Fm-3m ZrC(100)/F-43m GaSb(110) Schottky contact / ML-r2SCAN+rVV10 with HSE06 band edges (remark: this method failed a lab check) / n-SBH: 0.48 eV
Fm-3m TiN(100)/I41/amd YPO4(100) Schottky contact / ML-r2SCAN+rVV10 with HSE06 band edges (remark: this method failed a lab check) / n-SBH: 2.42 eV
P21/m TaSe3(10-1) on P-3m1 MgBr2(0001) / ML-r2SCAN+rVV10 with HSE06 band edges (remark: this method failed a lab check) / n-SBH: 2.66 eV
Fm-3m NbN(100)/I4/mmm K2HgO2(110) Schottky contact / ML-r2SCAN+rVV10 with HSE06 band edges (remark: this method failed a lab check) / n-SBH: 0.56 eV
P6/mmm TaB2(10-11)/P63mc CdS(10-10) Schottky contact / ML-r2SCAN+rVV10 with HSE06 band edges (remark: this method failed a lab check) / n-SBH: 0.26 eV
Fm-3m TiN(100) on R3c BiAlO3(11-20) / ML-r2SCAN+rVV10 with HSE06 band edges (remark: this method failed a lab check) / n-SBH: 0.55 eV
I4/mmm Gd2BiO2(001)/Pnma ScAlO3(100) Schottky contact / ML-r2SCAN+rVV10 with HSE06 band edges (remark: this method failed a lab check; 4f levels left out) / n-SBH: 1.96 eV
I41/amd Sn(110) on I4/mmm Ca4Bi2O(001) / ML-r2SCAN+rVV10 with HSE06 band edges (remark: this method failed a lab check) / n-SBH: 1.01 eV